cesium fluoride (CsF2) [I4/mmm]
functional: ML-r²SCAN
V/N: 23.6 A^3/atom

TiAl (101)–Ga2O3 (010) (β-gallia structure) interface
functional: ML-r2SCAN+rVV10
remark: this method failed a lab check
adhesion energy Wad (capped at twice the metal's surface energy): 2.98 J/m²